monoclinic Sr2Ru4AgGe3 [C2/m, #12] by ML-DFT (r2SCAN) → elastic stiffness constant C33 145 GPa
orthorhombic KLi2Bi [Pmmn, #59] by ML-DFT (r2SCAN) → sub-bandgap reflectance 0.197
LaZn5(10-10) grown on CdZnTe2(112) [zincblende (110)] by ML-r2SCAN+rVV10 → d_min (film–substrate) 2.55 Å
monoclinic Sr4PdO7 [P21, #4] by ML-r2SCAN and HSE06 → magnitude of the hydrostatic piezoelectric coefficient dh 1.22 pC/N